These calculated values have been blurred a little, so none is exact

Q: What does approximate r2SCAN give for diffusion of interstitial Li in tetragonal SrTiO3 (1+ charge state)?
A: The 3D migration barrier is 0.88 eV.

Q: What does approximate r2SCAN give for diffusion of interstitial Mo in polar orthorhombic HfO2 (2+ charge state) (remark: If the spin changes on the way, to 2 unpaired electrons, the barrier in r2SCAN could be as low as 2.79 eV; If the spin changes on the way, to 2 unpaired electrons, the barrier in HSE06 could be as low as 2.98 eV)?
A: The ΔE_m ([1 0 0] direction) is 3.33 eV.

Q: What does approximate r2SCAN give for diffusion of interstitial vanadium in α-quartz GeO2 (2+ charge state, unpaired electrons: 3)?
A: The ΔE_m ([0 0 1] direction) is 0.53 eV.

Q: What does approximate r2SCAN give for F migration by the interstitial mechanism in WSe2 [P63/mmc] (bulk 2H, charge -1) (remark: r2SCAN's barrier changed by -0.10 eV from the smaller supercell to the larger, so it may not be converged in the cell's size)?
A: The migration energy in the (0 0 1) plane is 1.85 eV.

Q: What does approximate r2SCAN give for Sb migration by the vacancy mechanism in SiC [F-43m] (3C, on Si's site, paired with a vacancy of Si, charge +1, unpaired electrons: 2)?
A: The 3D migration barrier is 6.02 eV.

Task: estimate the approximate r2SCAN result for diffusion of interstitial Ge in β-Ga2O3 (4+ charge state) (remark: In r2SCAN a form with the displaced host atom further from the guest, or the host further rearranged, lies up to 0.1 eV below the lowest compact form).
Answer: ΔE_m ([0 0 1] direction) 0.94 eV

Task: estimate the approximate r2SCAN result for Zn migration by the interstitial mechanism in BAs [F-43m] (zinc-blende, charge +2).
Answer: 3D migration barrier 1.31 eV

Task: estimate the approximate r2SCAN result for vacancy-mediated B diffusion on the Y sublattice in rhombohedral YOF (3- charge state) (remark: The lowest form's or the saddle's largest moves, in the smaller cell and then in HSE06, add up to over 0.8 Å, so HSE06's value is less sure).
Answer: migration energy in the (0 0 1) plane 2.67 eV

Q: What does approximate r2SCAN give for diffusion of interstitial Ga in zinc selenide ZnSe (1+ charge state)?
A: The 3D migration barrier is 0.56 eV.

Q: What does approximate r2SCAN give for diffusion of interstitial Si in wurtzite BeO (neutral charge state) (remark: The test that the top is a first-order saddle didn't settle)?
A: The migration energy in the (0 0 1) plane is 0.33 eV.

Q: What does approximate r2SCAN give for diffusion of interstitial Be in orthorhombic YF3 (2+ charge state)?
A: The ΔE_m ([0 1 0] direction) is 0.65 eV.

Q: What does approximate r2SCAN give for diffusion of interstitial H in Al?
A: The 3D migration barrier is 0.36 eV.

Q: What does approximate r2SCAN give for vacancy-mediated As diffusion on the N sublattice in aluminum nitride AlN (1+ charge state)?
A: The migration energy in the (0 0 1) plane is 4.76 eV.

Q: What does approximate r2SCAN give for Sn migration by the vacancy mechanism in La2O3 [P-3m1] (hexagonal, on La's site, paired with a vacancy of La, charge -2)?
A: The migration energy in the (0 0 1) plane is 1.66 eV.

Q: What does approximate r2SCAN give for vacancy-mediated Al diffusion on the Ni sublattice in orthorhombic NiSi?
A: The ΔE_m ([0 1 0] direction) is 2.45 eV.

Task: estimate the approximate r2SCAN result for vacancy-mediated La diffusion on the Zr sublattice in tetragonal ZrO2 (5- charge state) (remark: r2SCAN's barrier changed by -3.96 eV from the smaller supercell to the larger, so it may not be converged in the cell's size; With this defect the whole of the smaller supercell can distort from the tetragonal structure, and fall in r2SCAN by 1.0 eV; The lowest form's or the saddle's largest moves, in the smaller cell and then in HSE06, add up to over 0.8 Å, so HSE06's value is less sure).
Answer: 3D migration barrier 2.8 eV

Task: estimate the approximate r2SCAN result for diffusion of interstitial Hf in tetragonal SnO (2+ charge state) (remark: r2SCAN's barrier changed by +0.37 eV from the smaller supercell to the larger, so it may not be converged in the cell's size; In r2SCAN a form with the displaced host atom further from the guest, or the host further rearranged, lies up to 0.5 eV below the lowest compact form).
Answer: migration energy in the (0 0 1) plane 2.25 eV

Task: estimate the approximate r2SCAN result for vacancy-mediated N diffusion on the O sublattice in rhombohedral LiTaO3 (1+ charge state).
Answer: migration energy in the (0 0 1) plane 1.24 eV

Task: estimate the approximate r2SCAN result for Ca migration by the interstitial mechanism in LaAlO3 [R-3c] (rhombohedral, charge +2).
Answer: ΔE_m ([1 2 -1] direction) 1.3 eV

Q: What does approximate r2SCAN give for diffusion of interstitial Ag in zinc-blende BN (neutral charge state, unpaired electrons: 1)?
A: The 3D migration barrier is 2.48 eV.

Task: estimate the approximate r2SCAN result for diffusion of interstitial O in Cu.
Answer: 3D migration barrier 0.17 eV

Q: What does approximate r2SCAN give for diffusion of interstitial Sb in ordered ferroelectric HfZrO4 (5+ charge state) (remark: The r2SCAN search in the smaller supercell gave a path whose top lies 0.3 eV above this path's highest saddle in that same cell; In r2SCAN the search met a form with two or more host atoms on other elements' sites, 2.4 eV under the path's top)?
A: The migration energy in the (0 1 0) plane is 2.69 eV.

Task: estimate the approximate r2SCAN result for diffusion of interstitial Al in zinc-blende ZnS (3+ charge state) (remark: In r2SCAN a form with the displaced host atom further from the guest, or the host further rearranged, lies up to 0.3 eV below the lowest compact form).
Answer: 3D migration barrier 1.76 eV

Task: estimate the approximate r2SCAN result for diffusion of interstitial Ga in garnet Y3Al5O12 (1+ charge state).
Answer: 3D migration barrier 0.22 eV